Surrogate-model predictions for materials that may not exist (not first-principles results).

a film of Pm-3m LaCd(100) on P4₂/mnm SnO₂(110) was studied in ML-r2SCAN+rVV10 with HSE06 band edges (remark: this method failed a lab check), where its Schottky barrier height for electrons equals -0.7 eV.

Within ML-r2SCAN+rVV10 with HSE06 band edges, C2/m Pt3Si(11-1) on Pnma GeS(100) (remark: this method failed a lab check) is found to have a Schottky barrier height for electrons of 0.9 eV.

Within ML-r2SCAN+rVV10 with HSE06 band edges, a film of Fm-3m ScS(100) on Fm-3m CaO(100) (remark: this method failed a lab check) is found to have a Schottky barrier height for electrons of 1.2 eV.

a film of Pmmn TaNi₃(001) on I-42d CuPN₂(101) was studied in ML-r2SCAN+rVV10 with HSE06 band edges (remark: this method failed a lab check), where its Schottky barrier height for electrons equals 2.0 eV.

a film of Fm-3m VN(100) on Fm-3m PbSe(110) was studied in ML-r2SCAN+rVV10 with HSE06 band edges (remark: this method failed a lab check), where its Schottky barrier height for electrons equals -0.5 eV.

Within ML-r2SCAN+rVV10 with HSE06 band edges, a film of Pm-3n Mo₃Si(111) on P-31m SrSb₂O₆(10-11) (remark: this method failed a lab check) is found to have a Schottky barrier height for electrons of 0.4 eV.

Within ML-r2SCAN+rVV10 with HSE06 band edges, a film of P6₃/mmc Ti₂AlC(0001) on P3₁21 GaPO₄(0001) (remark: this method failed a lab check) is found to have a Schottky barrier height for electrons of 1.2 eV.

P-3m1 ZrTe2(0001) on I41/amd SrCu2O2(100) was studied in ML-r2SCAN+rVV10 with HSE06 band edges (remark: this method failed a lab check), where its Schottky barrier height for electrons equals 2.2 eV.

a film of I4₁/amd YSi₂(001) on P-4m2 CdZnTe₂(100) [zincblende (110)] was studied in ML-r2SCAN+rVV10 with HSE06 band edges (remark: this method failed a lab check), where its Schottky barrier height for electrons equals 0.8 eV.

a film of Pm-3m SrTl(110) on C2/c ZrMo₂O₈(001) was studied in ML-r2SCAN+rVV10 with HSE06 band edges (remark: this method failed a lab check), where its Schottky barrier height for electrons equals 0.4 eV.

Within ML-r2SCAN+rVV10 with HSE06 band edges, a film of Im-3m Fe(111) on Fm-3m CaO(100) (remark: this method failed a lab check) is found to have a Schottky barrier height for electrons of 1.7 eV.

a film of Cmcm YSi(111) on Fm-3m CaO(100) was studied in ML-r2SCAN+rVV10 with HSE06 band edges (remark: this method failed a lab check), where its Schottky barrier height for electrons equals 1.7 eV.

Within ML-r2SCAN+rVV10 with HSE06 band edges, Pm-3m CoGa(110) on F-43m ZnS(110) (remark: this method failed a lab check) is found to have a Schottky barrier height for electrons of 1.1 eV.

a film of Fm-3m Ir(110) on Fm-3m MnSe(100) was studied in ML-r2SCAN+rVV10 with HSE06 band edges (remark: this method failed a lab check), where its Schottky barrier height for electrons equals 1.4 eV.

a film of Fm-3m LaBi(100) on Pnma NdScO₃(100) was studied in ML-r2SCAN+rVV10 with HSE06 band edges (remark: this method failed a lab check; 4f levels left out), where its Schottky barrier height for electrons equals 2.2 eV.

a film of Im-3m Mo(100) on P4₂/nmc ZrO₂(100) was studied in ML-r2SCAN+rVV10 with HSE06 band edges (remark: this method failed a lab check), where its Schottky barrier height for electrons equals 1.4 eV.

a film of P-6m2 WN(0001) on R-3m Ca₂PI(0001) was studied in ML-r2SCAN+rVV10 with HSE06 band edges (remark: this method failed a lab check), where its Schottky barrier height for electrons equals 1.4 eV.

Within ML-r2SCAN+rVV10 with HSE06 band edges, a film of Cmcm VB(010) on Pm-3m BaSnO₃(110) (remark: this method failed a lab check) is found to have a Schottky barrier height for electrons of -0.7 eV.

Within ML-r2SCAN+rVV10 with HSE06 band edges, a film of I4/mmm WSi₂(101) on Fd-3m La₂Zr₂O₇(110) (remark: this method failed a lab check) is found to have a Schottky barrier height for electrons of 2.0 eV.

Within ML-r2SCAN+rVV10 with HSE06 band edges, a film of P6₃/mmc Ru(10-11) on Cmc2₁ Zn₂PN₃(100) (remark: this method failed a lab check) is found to have a Schottky barrier height for electrons of 2.2 eV.

a film of P6/mmm YSi₂(11-20) on P-3m1 HfSe₂(0001) was studied in ML-r2SCAN+rVV10 with HSE06 band edges (remark: this method failed a lab check), where its Schottky barrier height for electrons equals 0.1 eV.

P-3m1 Ta2C(10-10) on R-3m Ba3As2O8(01-12) was studied in ML-r2SCAN+rVV10 with HSE06 band edges (remark: this method failed a lab check), where its Schottky barrier height for electrons equals 1.5 eV.

Within ML-r2SCAN+rVV10 with HSE06 band edges, a film of Pm-3m CoGa(110) on R-3m KSmS₂(10-14) (remark: this method failed a lab check; 4f levels left out) is found to have a Schottky barrier height for electrons of 0.9 eV.

Within ML-r2SCAN+rVV10 with HSE06 band edges, a film of P2₁/m HfTe₃(001) on Pm-3m CsHgF₃(100) (remark: this method failed a lab check) is found to have a Schottky barrier height for electrons of 1.1 eV.

Within ML-r2SCAN+rVV10 with HSE06 band edges, Fm-3m Ir(111) on Pnma Cd2SiAs4(001) (remark: this method failed a lab check) is found to have a Schottky barrier height for electrons of 0.7 eV.

a film of Fm-3m Cu(110) on Ia-3 In₂O₃(100) was studied in ML-r2SCAN+rVV10 with HSE06 band edges (remark: this method failed a lab check), where its Schottky barrier height for electrons equals -0.2 eV.

a film of P2₁/c MoO₂(010) on P-3m1 La₂O₃(0001), lattice match 2 was studied in ML-r2SCAN+rVV10 with HSE06 band edges (remark: this method failed a lab check), where its Schottky barrier height for electrons equals 3.0 eV.

Within ML-r2SCAN+rVV10 with HSE06 band edges, a film of Fm-3m Ag(100) on Fm-3m SrSe(100) (remark: this method failed a lab check) is found to have a Schottky barrier height for electrons of 0.9 eV.

a film of Pbcn Mo₂C(101) on Fm-3m K₂S(111) was studied in ML-r2SCAN+rVV10 with HSE06 band edges (remark: this method failed a lab check), where its Schottky barrier height for electrons equals 0.1 eV.

Pnma IrSi(010) on Fm-3m PbS(100) was studied in ML-r2SCAN+rVV10 with HSE06 band edges (remark: this method failed a lab check), where its Schottky barrier height for electrons equals -0.1 eV.

a film of Fm-3m Ag(110) on C2/c CaGa₄O₇(100) was studied in ML-r2SCAN+rVV10 with HSE06 band edges (remark: this method failed a lab check), where its Schottky barrier height for electrons equals 1.7 eV.

Within ML-r2SCAN+rVV10 with HSE06 band edges, a film of Cmcm TiSi₂(010) on Pca2₁ HfO₂(110) (remark: this method failed a lab check) is found to have a Schottky barrier height for electrons of 1.7 eV.